Approximate values: calculated results with some random noise added.

For reference, the approximate DFT-HSE06 binding energy of the complex (positive = bound) for neutral defects for the Al_C–N_C pair in diamond (C) is 5.4 eV.
With the approximate DFT-HSE06 functional, the binding energy of the complex (positive = bound) for neutral defects for the Vac_W–Vac_W pair in 2H-WS2 works out to about 2.6 eV.
Result for the Na_Cd–Na_Cd pair in sphalerite-type CdTe (remark: a lower state of Na_Cd–Na_Cd(0) may be missing), approximate DFT-HSE06 level, binding energy of the complex (positive = bound) for neutral defects: 0.7 eV.
The approximate DFT-HSE06 prediction for the binding energy of the complex (positive = bound) for neutral defects of the Ta_Hf–Vac_Hf pair in monoclinic HfZrO4 (Pc, #7, ordered alloy phase) (remark: the host may rearrange around Ta_Hf–v_Hf(0); v_Hf(0) can rearrange into a lower defect; the host may rearrange around v_Hf(0); v_Hf can rearrange into a lower defect) is about 3.37 eV.
In this work, the binding energy of the complex (positive = bound) for neutral defects for Al on Ge's site next to a vacancy of O in rutile GeO2 (P42/mnm) at the approximate DFT-HSE06 level is about 2.67 eV.
For the Si_Hf–Vac_Hf pair in monoclinic HfZrO4 (Pc, #7, ordered alloy phase) (remark: the host may rearrange around Si_Hf–v_Hf(0); v_Hf(0) can rearrange into a lower defect; the host may rearrange around v_Hf(0); v_Hf can rearrange into a lower defect), the binding energy of the complex (positive = bound) for neutral defects expected from approximate DFT-HSE06 is about 1.9 eV.
This section concerns Si on Ga's site next to a vacancy of In in InGaZnO4 (P2/m, an ordered alloy) (remark: Si_Ga–v_In(0) can rearrange into a lower defect; Si_Ga–v_In can rearrange into a lower defect; the host may rearrange around v_In(0)), whose binding energy of the complex (positive = bound) for neutral defects in approximate DFT-HSE06 is 1.90 eV.
For Li on Ga's site next to Zn on Ga's site in wurtzite GaN (P63mc) (remark: the host may rearrange around Li_Ga–Zn_Ga(0)), the binding energy of the complex (positive = bound) for neutral defects expected from approximate DFT-HSE06 is about 1.4 eV.
The binding energy of the complex (positive = bound) for neutral defects that approximate DFT-HSE06 assigns to Cl on O's site next to Na on Zn's site in wurtzite ZnO (P63mc) (remark: a level of Na_Zn may be missing) is about 3.5 eV.
Question: For the Te_P–Vac_P pair in zincblende GaP (F-43m, #216) (remark: Te_P–v_P can rearrange into a lower defect; v_P can rearrange into a lower defect), what is the binding energy of the complex (positive = bound) for neutral defects in approximate DFT-HSE06? Answer: about 2.06 eV.
With approximate DFT-HSE06, the binding energy of the complex (positive = bound) for neutral defects for the C_O–Sn_Si pair in α-quartz SiO2 is about 0.5 eV.
The approximate DFT-HSE06 functional places the binding energy of the complex (positive = bound) for neutral defects for the As_Si–Se_Si pair in Si-I at about 0.11 eV.
The approximate DFT-HSE06 prediction for the binding energy of the complex (positive = bound) for neutral defects of Ti on Mg's site next to a vacancy of Mg in MgO (Fm-3m) is 7.93 eV.
The binding energy of the complex (positive = bound) for neutral defects for F on O's site next to Ga on Zn's site in wurtzite ZnO (P63mc), according to approximate DFT-HSE06, is about -0.90 eV.
